MnSbS2Br (space group No. 12) / ML-r²SCAN+rVV10 and PBEsol+U / high-frequency dielectric constant: 8.8